MgCu2GeSe3S [Cm, monoclinic], v_Se defect / ML-DD-RSH-CAM (remark: further charges may be stable) / transition level above valence band (0/-1): 1.77 eV
melt-quenched amorphous Si0.64Zr0.36OxNy (N/(N+O) = 0.32) / ML-r²SCAN with HSE06's shift (remark: a learned potential made the glass; this method failed a lab check) / predicted Tauc gap: 3.96 eV
MoSn2MgK2O7 [P2_1/c, monoclinic] / ML-DFT-r2SCAN / electronic permittivity by r2SCAN: 4.06
Au4PdCu2Mn [C2/m, monoclinic] / ML-DFT-r2SCAN / bulk modulus: 152 GPa